| Compound | Method | Remark | Reversible work per unit area to separate the interface into two free surfaces [J/m²] |
|---|---|---|---|
| Fe(110) coating on NaF(110) | ML-r²SCAN+rVV10 | this method failed a lab check | 0.76 |
| CuAu(101) coating on CdF₂(110) | ML-r²SCAN+rVV10 | this method failed a lab check | 0.95 |
| Ga(010) coating on corundum-structured In₂O₃(112̄0) | ML-r²SCAN+rVV10 | this method failed a lab check | 1.57 |
| Ni(001) coating on TiSi-terminated Ti₅Si₃(0001) | ML-r²SCAN+rVV10 | this method failed a lab check | 4.57 |
| W(110) coating on SrO(110) | ML-r²SCAN+rVV10 | this method failed a lab check | 1.76 |
| Ag(111) on Pt2Si(100) (ThH2 structure) | ML-r²SCAN+rVV10 | this method failed a lab check | 2.45 |
| Ta(110) coating on SrO(001) | ML-r²SCAN+rVV10 | this method failed a lab check | 1.27 |
| Au(111) coating on Hf-terminated HfB₂(0001) | ML-r²SCAN+rVV10 | this method failed a lab check | 4.34 |